Machine-learning estimates, not calculations

{"compound": "zinc germanium nitride (010) (Pna2₁) covered by hafnium oxide (210) (Pca2₁)", "method": "surrogate r2SCAN+rVV10", "work of separation per unit area [J m-2]": 1.94}
{"compound": "lithium(100) (Im-3m) covered by Nb₄AlC₃(0001) (P6₃/mmc)", "method": "surrogate r2SCAN+rVV10", "work of separation per unit area [J m-2]": 1.97}
{"compound": "indium monoselenide (0001) (P6₃/mmc) covered by lanthanum fluoride selenide (10-12) (P6₃/mmc)", "method": "surrogate r2SCAN+rVV10", "work of separation per unit area [J m-2]": 0.3}
{"compound": "I41md TaAs(101) on P4/mmm MnPd(110)", "method": "surrogate r2SCAN+rVV10", "work of separation per unit area [J m-2]": 3.24}
{"compound": "Ca₃BiN(100) (Pm-3m) covered by silica(001) (I-42d)", "method": "surrogate r2SCAN+rVV10", "work of separation per unit area [J m-2]": 3.16}
{"compound": "YNiBi(110) (F-43m) covered by zinc orthostannate (100) (Imma) [spinel (110)]", "method": "surrogate r2SCAN+rVV10", "work of separation per unit area [J m-2]": 2.03}
{"compound": "cobalt monoboride (210) (Pnma) covered by Gd₂BiO₂(001) (I4/mmm)", "method": "surrogate r2SCAN+rVV10", "work of separation per unit area [J m-2]": 2.99}
{"compound": "LaRh(010) (Cmcm) covered by SrPd₂(111) (Fd-3m)", "method": "surrogate r2SCAN+rVV10", "work of separation per unit area [J m-2]": 1.65}
{"compound": "hafnium carbide (100) (Fm-3m) covered by Y₂BiO₂(103) (I4/mmm)", "method": "surrogate r2SCAN+rVV10", "work of separation per unit area [J m-2]": 1.49}
{"compound": "V₃B₄(001) (Immm) covered by CuAu₃(111) (Pm-3m)", "method": "surrogate r2SCAN+rVV10", "work of separation per unit area [J m-2]": 3.58}
{"compound": "magnesium(0001) (P6₃/mmc) covered by NdPt₂(100) (Fd-3m)", "method": "surrogate r2SCAN+rVV10", "work of separation per unit area [J m-2]": 2.42}
{"compound": "gallium(II) sulfide (0001) (P6₃/mmc) covered by platinum tetrafluoride (010) (Fdd2)", "method": "surrogate r2SCAN+rVV10", "work of separation per unit area [J m-2]": 0.34}
{"compound": "trititanium aluminide (0001) (P6₃/mmc) covered by dirhodium phosphide (111) (Fm-3m)", "method": "surrogate r2SCAN+rVV10", "work of separation per unit area [J m-2]": 3.96}
{"compound": "Cmcm FeAl6(001) on P6/mmm MgB2(10-10)", "method": "surrogate r2SCAN+rVV10", "work of separation per unit area [J m-2]": 3.41}
{"compound": "Fm-3m Ac(111) on Pm-3m VRh3(111)", "method": "surrogate r2SCAN+rVV10", "work of separation per unit area [J m-2]": 3.33}
{"compound": "Na₃AgO₂(001) (Ibam) covered by barium selenide (100) (Fm-3m)", "method": "surrogate r2SCAN+rVV10", "work of separation per unit area [J m-2]": 0.61}